This document contains no calculations or measurements, only machine-learned estimates of what each named method would give. Some random noise has been added.

The short answer is that the ML-estimated HSE binding energy (positive if they attract) (between neutral defects) for P on W's site next to interstitial Li in 2H-WSe2 (P63/mmc) is about 2.05 eV.
When a defect pair of Na incorporated on the La sublattice and the F interstitial (Na(La)–Fᵢ) in A-lanthana is treated with ML-estimated HSE, the Eb (energy released on pairing) for neutral defects is about 0.4 eV.
At the ML-estimated HSE level, the binding energy (positive if they attract) (between neutral defects) for P_O-In_Sc in cubic scandium(III) oxide (No. 206) is 0.3 eV.
Applied to the F_i–Sb_O complex in θ-aluminum(III) oxide, ML-estimated HSE gives the E_bind (neutral pair from neutral constituents, positive = bound) as about 1.35 eV.
In the case of the complex formed by phosphorus replacing beryllium and cadmium replacing beryllium in wurtzite beryllium monoxide, the complex binding energy (positive = bound) for neutral pair from neutral constituents from ML-estimated HSE is 1.1 eV.
The predicted binding energy Eb for neutral defects (positive = bound) for a complex of a carbon-for-oxygen substitution and a calcium-for-zinc substitution (C_O–Ca_Zn) in zinc(II) oxide (ZnO), using ML-estimated HSE, is 0.10 eV.
Question: For a vacancy–Li defect pair (V_S–Li_Zn) in zinc-blende ZnS, what is the E_bind for neutral defects (isolated defects minus complex) in ML-estimated HSE? Answer: 3.92 eV.
The ML-estimated HSE value of the pairing energy (neutral defects, energy released on pairing) for the (P_{O} + Fe_{i}) complex in cubic In2O3 is about 1.61 eV.
With the ML-estimated HSE functional, the binding energy for neutral defects (isolated defects minus complex) for a hydrogen-on-fluorine substitution neighboring a tungsten interstitial defect in CaF2 (Fm-3m, No. 225) works out to 4.1 eV.
ML-estimated HSE predicts the association energy (neutral defects, energy cost of separating the pair) for a defect pair of a H-on-C substitution and a Pd-on-Si substitution in 4H-SiC (P63mc) to be 4.2 eV.
